# A fitted model's guesses for known or invented materials

Sr3Lu on amorphous SiO2 / ML-r2SCAN (remark: a learned potential made the glass; this method failed a lab check) / eWF 2.90 eV
crystalline NiRh/Al2O3 interface, with 7 interfacial O atoms per nm² / ML-r2SCAN (remark: a learned potential made the glass; this method failed a lab check) / eWF 6.27 eV
In3Zr/HfO2 interface / ML-r2SCAN (remark: a learned potential made the glass; this method failed a lab check) / eWF 3.87 eV
Bi3Ba on amorphous HfSiO4 / ML-r2SCAN (remark: a learned potential made the glass; this method failed a lab check) / eWF 3.73 eV
largely disordered TiRu on amorphous ZrO2 with 4.5 O/nm² between them / ML-r2SCAN (remark: a learned potential made the glass; this method failed a lab check) / eWF 3.89 eV
largely disordered HfRu on amorphous Al2O3 with 7 O/nm² between them / ML-r2SCAN (remark: a learned potential made the glass; this method failed a lab check) / eWF 4.14 eV
crystalline OsSi/Al2O3 interface / ML-r2SCAN (remark: a learned potential made the glass; this method failed a lab check) / eWF 4.45 eV
largely disordered Os3Ba/SiO2 interface / ML-r2SCAN (remark: a learned potential made the glass; this method failed a lab check) / eWF 2.90 eV
CrGa3/ZrO2 interface / ML-r2SCAN (remark: a learned potential made the glass; this method failed a lab check) / eWF 3.96 eV
MnTa/Al2O3 interface, with 7 interfacial O atoms per nm² / ML-r2SCAN (remark: a learned potential made the glass; this method failed a lab check) / eWF 4.59 eV
IrAl on amorphous SiO2 / ML-r2SCAN (remark: a learned potential made the glass; this method failed a lab check) / eWF 4.16 eV
ScTi/HfO2 interface / ML-r2SCAN (remark: a learned potential made the glass; this method failed a lab check) / eWF 3.38 eV
Cu3W/ZrO2 interface / ML-r2SCAN (remark: a learned potential made the glass; this method failed a lab check) / eWF 4.04 eV
CrAl/HfO2 interface / ML-r2SCAN (remark: a learned potential made the glass; this method failed a lab check) / eWF 3.51 eV
crystalline Ta3Nb on amorphous HfO2 / ML-r2SCAN (remark: a learned potential made the glass; this method failed a lab check) / eWF 3.76 eV
PtW/ZrO2 interface / ML-r2SCAN (remark: a learned potential made the glass; this method failed a lab check) / eWF 4.42 eV
largely disordered V/HfSiO4 interface / ML-r2SCAN (remark: a learned potential made the glass; this method failed a lab check) / eWF 4.02 eV
PtW/HfO2 interface / ML-r2SCAN (remark: a learned potential made the glass; this method failed a lab check) / eWF 4.39 eV
TaTi on amorphous HfO2 with 4.5 O/nm² between them / ML-r2SCAN (remark: a learned potential made the glass; this method failed a lab check) / eWF 3.73 eV
crystalline W3Fe/HfSiO4 interface / ML-r2SCAN (remark: a learned potential made the glass; this method failed a lab check) / eWF 4.41 eV
BaV on amorphous HfO2 / ML-r2SCAN (remark: a learned potential made the glass; this method failed a lab check) / eWF 3.27 eV
Ir3Ca/Al2O3 interface / ML-r2SCAN (remark: a learned potential made the glass; this method failed a lab check) / eWF 3.61 eV
Pb3Ca/ZrO2 interface / ML-r2SCAN (remark: a learned potential made the glass; this method failed a lab check) / eWF 3.64 eV
Ru3Bi on amorphous ZrO2 / ML-r2SCAN (remark: a learned potential made the glass; this method failed a lab check) / eWF 4.35 eV
Cd3Sc/HfO2 interface / ML-r2SCAN (remark: a learned potential made the glass; this method failed a lab check) / eWF 3.45 eV
crystalline TiHfC2/ZrO2 interface / ML-r2SCAN (remark: a learned potential made the glass; this method failed a lab check) / eWF 4.59 eV
Zr3Ru/Al2O3 interface / ML-r2SCAN (remark: a learned potential made the glass; this method failed a lab check) / eWF 3.66 eV
RhW/ZrO2 interface / ML-r2SCAN (remark: a learned potential made the glass; this method failed a lab check) / eWF 4.31 eV
largely disordered Nb3Y/HfO2 interface, with 7 interfacial O atoms per nm² / ML-r2SCAN (remark: a learned potential made the glass; this method failed a lab check) / eWF 3.49 eV
Sr3Sb on amorphous ZrO2 / ML-r2SCAN (remark: a learned potential made the glass; this method failed a lab check) / eWF 3.50 eV
crystalline CaZrN2/HfO2 interface, with 4.5 interfacial O atoms per nm² / ML-r2SCAN (remark: a learned potential made the glass; this method failed a lab check) / eWF 3.88 eV
crystalline TaWN2/Al2O3 interface / ML-r2SCAN (remark: a learned potential made the glass; this method failed a lab check) / eWF 4.83 eV